Within ML-r2SCAN, LaTa9Al7NiN4 (1 1 0) in P4/mmm, no. 123 is found to have a work function of 3.96 eV.

Within ML-r2SCAN, the (021) surface of MgRuB4 in Cmmm is found to have a work function of 4.45 eV.